Approximate values: calculated results with some random noise added.

Applied to N on O's site next to Sr on Zr's site in monoclinic ZrO2 (P21/c), approximate r2SCAN meta-GGA gives the metastable (+3/+4) defect level above the top of the valence band as -0.82 eV.
System: diffusion of the Sn_Pt-Va_Pt complex in fcc Pt; functional: approximate r2SCAN meta-GGA; max. ETS over solute jumps: 0.63 eV.
Approximate HSE06 hybrid DFT 3D migration barrier for K interstitial migration in zinc-blende InP (singly positive): 1.04 eV.
Approximate HSE06 hybrid DFT predicts the pair binding energy for neutral pair from neutral constituents (positive means attraction) for the P_Si–B_Si center in hafnon (HfSiO4) to be about 5.72 eV.
Property: pair binding energy for (C_N–Sc_Al)′ from C_N′ + Sc_Al^× (positive means attraction); system: the Sc_Al–C_N center in wurtzite AlN (P6_3mc); approximate PBE0 value: about 0.09 eV.
